Properties predicted by machine learning for materials that may not exist

* LiAuI4 in bilayer form: ML-r²SCAN+rVV10 (remark: this method failed a lab check) work of separation 0.247 J/m²
* Ba2Sn(BF4)2F6 in C2/m, no. 12, (001) face: ML-r²SCAN ionization potential 9.86 eV